Properties predicted by machine learning for known or invented materials

- Pd7Pt6Cu19 (1 0 1) [P4/mmm, #123]: ML-r²SCAN WF 4.85 eV
- HfV2Mo (3 1 1) [Fm-3m, #225]: ML-r²SCAN WF 3.68 eV
- Cs2H2SiP4O14 (-1 1 2) [P-1, #2], from the bulk band edges: ML-r²SCAN ionization potential (IP) 7.65 eV
- C7H4S3 [C2/c, #15], temperature: 300: ML-r2SCAN+rVV10 direction-averaged phonon thermal conductivity of the isotopically pure crystal at 300 K from the Boltzmann transport equation with r2SCAN 1.86 W m⁻¹ K⁻¹
- NaLiMgSn [F-43m, #216]: ML-r²SCAN bulk elastic modulus 33.4 GPa
- ZnBe4Al [F-43m, #216]: ML-r²SCAN electrical resistivity at 300 K 6.1 uOhm cm
- Cd2TaAs3 [Cmc2_1, #36], As self-interstitial: ML-HSE06 (remark: further charges may be stable) transition level ε(0/-1) measured from the VBM 0.87 eV
- TlI-type thallium bromide (0 1 0): an ML model of the study of adsorption in HSE06+D4 (starting from r2SCAN's structures) H* adsorption energy ΔE_ads (hybrid DFT, HSE06+D4) 1.59 eV
- CoRh2Y8 [C2/m, #12]: ML-r²SCAN intraband plasma frequency 1.94 eV
- MgZnF4 [Pnc2, #30]: ML-r²SCAN electron effective mass m* 0.51 m_0
- GaTlO2 [R-3m], Ga migration by the interstitial mechanism, charge: 1, path: the easiest: ML-HSE06 on a learned potential's paths migration barrier Em 0.77 eV
- film of MgF2(110) [P4_2/mnm] on Cs(100) [Im-3m]: ML-r2SCAN+rVV10 (remark: this method failed a lab check) interfacial work of separation 0.47 J m-2